We used a machine-learned model to estimate what the named method would give for every value below; these are not calculations or measurements. Some random noise has been added.

The E$_b$ (> 0 is attractive) for neutral defects obtained with surrogate HSE for Co on Si's site next to interstitial C in diamond cubic Si (Fd-3m) is 1.97 eV.
If surrogate HSE is used for an extra chromium atom between lattice sites attached to the vacancy-dopant cluster Al4V in diamond cubic Si (Fd-3m), the resulting incremental binding energy (separate cluster and interstitial minus the combined complex, all neutral) is 1.90 eV.
In surrogate HSE, the E_b (neutral pair from neutral constituents, energy released on pairing) associated with Ni on Si's site next to Ni on Si's site in diamond cubic Si (Fd-3m) is about 0.26 eV.
The entry for Si containing an interstitial chlorine atom attached to a monovacancy with one In substituted in its first shell records the surrogate HSE interstitial binding energy (relative to the existing neutral cluster and a distant neutral interstitial, positive if bound) as 2.9 eV.
Note that the surrogate HSE pair binding energy (positive if bound) for neutral pair from neutral constituents for Va(Si)-Ni(Si) in zinc-blende SiGe (#216, an ordered alloy) is 0.33 eV.
We report the surrogate HSE binding energy (positive if they attract) (between neutral defects) for interstitial tungsten adjacent to aluminum at the silicon position in zinc-blende Si$_{0.5}$Ge$_{0.5}$ (compositionally ordered alloy) as 1.7 eV.
The surrogate HSE binding energy (positive if they attract) (between neutral defects) for the (Li_i–Al_i) defect complex in zincblende Si0.5Ge0.5 (F-43m, ordered alloy phase) is about 0.93 eV.
Within the surrogate HSE approximation, the sequential binding energy (energy with which the preformed neutral cluster holds one further neutral interstitial) for the defect in diamond cubic silicon made by adding the zirconium interstitial to the AlV cluster takes the value 3.0 eV.
At the surrogate HSE level, the complex binding energy (neutral defects, energy cost of separating the pair) for Fe on Ge's site next to Ta on Ge's site in diamond-cubic Ge (Fd-3m) is 1.7 eV.
The value we adopt for the surrogate HSE binding energy (neutral defects, energy released on pairing) of an interstitial aluminum atom adjacent to iron at the germanium position in zinc-blende Si<sub>0.5</sub>Ge<sub>0.5</sub> (an ordered alloy) is about 2.60 eV.
The surrogate HSE prediction for the E_bind (isolated defects minus complex) for neutral defects of a pair made of a chromium-on-germanium substitution and a sulfur interstitial in zinc-blende Si0.5Ge0.5 (ordered alloy phase) is 1.3 eV.
For zinc at an interstitial site paired with a calcium dopant on a germanium site in zinc-blende GeSi (F-43m, chemically ordered alloy), the surrogate HSE binding energy of the complex (positive means attraction) for neutral defects is 3.2 eV.
In surrogate HSE, the interstitial detachment energy (cost of moving the added interstitial far from the cluster, all species neutral) associated with an extra platinum atom between lattice sites held at a single P2V defect in α-germanium is about 4.6 eV.
Entry for a vacant site bordered by one In and three S in substitutional positions in germanium (remark: all defects neutral): surrogate HSE total binding energy = 7.09 eV.
This section concerns Mo on Si's site next to interstitial Sc in diamond cubic Si (Fd-3m), whose pair binding energy for neutral pair from neutral constituents (isolated defects minus complex) in surrogate HSE is about 2.19 eV.
If you need the incremental interstitial binding energy for vanadium at an interstitial site bound to a vacant site bordered by three Sb in substitutional positions in silicon-I (remark: all defects neutral), surrogate HSE gives 1.8 eV.
The short answer is that the surrogate HSE binding energy (neutral pair from neutral constituents, > 0 is attractive) for a substitutional Cd atom complexed with a substitutional In atom in diamond-cubic germanium (Fd-3m) is 0.1 eV.
As for a vacancy decorated with three B on adjacent substitutional sites in Si-I with interstitial lithium attached (remark: all defects neutral), the interstitial trapping energy with surrogate HSE comes out at 2.4 eV.
